ML-r2SCAN with spin–orbit coupling predicts that tetragonal Al₂GeS₄ [P-42₁m] has a conduction spin splitting coefficient α of 0.0884 eV Å.